Estimates, from a fitted model

Columns: ML-estimated total thermal conductivity [W/(cm K)]; ML-estimated formation energy [eV/atom]; ML-estimated shear modulus [GPa]; ML-estimated bulk modulus [GPa]; ML-estimated average atomic volume [Å³ per atom]
Ni4CeSb12: 0.072, -0.32, 47, 87, 22.7
SnBa3Br8: 0.0040, -2.08, 11, 22.5, 34.3
Tl1.686Cu1.124Al0.08O4: 0.029, -0.87, 34, 136, 12.57
PdTiCsO6: 0.023, -1.47, 27, 56, 16.18
Y3Rb7Cs3Sb2F25: 0.0055, -3.26, 13, 27.0, 20.2
YGePd: 0.13, -1.03, 54, 112, 19.11
Li2YbY0.9Mn0.1F8: 0.029, -3.94, 37, 78, 11.86
Ca5Ga0.71In1.29Sb6 (Pbam): 0.011, -0.85, 23, 42.4, 29.5
CrGeS3: 0.036, -0.69, 25, 40.3, 19.46
CaGe2MgO6 (C2/c): 0.055, -2.59, 60, 106, 11.78
Au0.6Yb1.4Ti2O7: 0.023, -3.11, 72, 174, 11.59
Mn2GePtSe6: 0.018, -0.54, 21, 39.7, 22.7
Zn4Rb10Ge4S17: 0.010, -1.15, 11, 22.9, 28.0
Ca2.87Fe0.13Al2Si3O12H0.28: 0.057, -3.36, 100, 163, 10.38
Mg2Si0.1Ge0.9: 0.043, -0.35, 46, 54, 21.7
K0.1Na0.9MnAs: 0.042, -0.56, 23, 37.2, 21.5
BiLiSe2: 0.008, -0.73, 21, 40.4, 24.1
Co4TbP12: 0.08, -0.58, 110, 156, 14.07
SrNi2Si2: 0.24, -0.57, 51, 75, 16.91
Fe3O2F5: 0.062, -2.25, 46, 74, 11.66
CdAl4Se7 (Pc): 0.013, -1.04, 21, 41.4, 25.0
Cd5ZrTb3: 0.15, -0.36, 32, 65, 24.3
Cd0.83Zn0.17Te (F-43m): 0.025, -0.51, 15, 42.3, 32.4
Sr2RbF5: 0.020, -3.86, 23, 47.0, 18.72